Surrogate-model predictions for real and hypothetical materials (not simulated directly):

[ML-r²SCAN] VPd (Cmmm, No. 65): reflectance at 450 nm = 58.6 %
[ML-r2SCAN+rVV10] Gd2NF2 (P-3m1): reflectance at 450 nm = 13.9 %
[ML-r²SCAN] Cu2Ru3Al (C2/m, No. 12): reflectance at 450 nm = 63.7 %
[ML-r²SCAN] Ca2TmTiO6 (Fm-3m, No. 225): reflectance at 450 nm = 10.2 %
[ML-r²SCAN] La2Pt4Zn3Sn (P-4m2, No. 115): reflectance at 450 nm = 44.2 %
[ML-r²SCAN] Y2Fe5Te4 (Pbam): reflectance at 450 nm = 41.3 %
[ML-r²SCAN] PdY2 (Cmcm, No. 63): reflectance at 450 nm = 44.2 %
[ML-r²SCAN] VMnGe6 (P4/mmm, No. 123): reflectance at 450 nm = 60.0 %